# A fitted model's guesses for known or invented materials

[ML-r2SCAN+rVV10] amorphous Al48Ta27Hf25 oxide (remark: a learned potential made the glass): formation energy = -3.29 eV/atom
[ML-r2SCAN+rVV10] non-crystalline Al-B-O-N (cation ratio Al:B = 78:22, N/(N+O) = 0.53) (remark: a learned potential made the glass): formation energy = -2.05 eV/atom
[ML-r2SCAN+rVV10] non-crystalline Ge–Te–S (49 at.% Ge, 17 at.% Te and 34 at.% S) (remark: a learned potential made the glass): formation energy = -0.08 eV/atom
[ML-r2SCAN+rVV10] non-crystalline Si–Se–S (33 at.% Si, 46 at.% Se and 21 at.% S) (remark: a learned potential made the glass): formation energy = -0.44 eV/atom
[ML-r2SCAN+rVV10] non-crystalline hafnium scandium phosphorus oxide (Sc/(Hf+Sc+P) = 0.12, P/(Hf+Sc+P) = 0.08) (remark: a learned potential made the glass): formation energy = -3.65 eV/atom
[ML-r2SCAN] a-Fe–Co–Zr (45 at.% Fe, 31 at.% Co and 24 at.% Zr) (remark: a learned potential made the glass): formation energy = -0.01 eV/atom
[ML-r2SCAN+rVV10] non-crystalline HfYSrOx (Hf:Y:Sr = 59:31:10) (remark: a learned potential made the glass): formation energy = -3.76 eV/atom
[ML-r2SCAN+rVV10] non-crystalline YSiTiOx (Y:Si:Ti = 57:38:5) (remark: a learned potential made the glass): formation energy = -3.53 eV/atom
[ML-r2SCAN+rVV10] non-crystalline Hf–Ga–Sn–Se (52 at.% Hf, 9 at.% Ga, 9 at.% Sn and 30 at.% Se) (remark: a learned potential made the glass): formation energy = -0.76 eV/atom
[ML-r2SCAN+rVV10] non-crystalline B:H (21 at.% H, mass density 2.326 g cm⁻³) (remark: a learned potential made the glass): formation energy = 0.19 eV/atom
[ML-r2SCAN+rVV10] non-crystalline B-Si-O-N (cation ratio B:Si = 54:46, N/(N+O) = 0.93) (remark: a learned potential made the glass): formation energy = -1.14 eV/atom
[ML-r2SCAN+rVV10] amorphous Ge44S48Te8 (remark: a learned potential made the glass): formation energy = -0.16 eV/atom
[ML-r2SCAN+rVV10] amorphous Zn56In28As16 oxide (remark: a learned potential made the glass): formation energy = -1.67 eV/atom
[ML-r2SCAN+rVV10] amorphous Zn65Mg25Sn10 oxide (remark: a learned potential made the glass): formation energy = -1.88 eV/atom
[ML-r2SCAN+rVV10] amorphous Cu48La40B12 oxide (remark: a learned potential made the glass): formation energy = -2.55 eV/atom
[ML-r2SCAN+rVV10] amorphous C59N31Mg10 at 2.348 g/cm³ (remark: a learned potential made the glass): formation energy = -0.12 eV/atom